## Ta2NbN5 in P3
ML-r2SCAN meta-GGA results
remark: without LO-TO splitting
maximum zone-center phonon frequency (no LO-TO splitting): 883 cm-1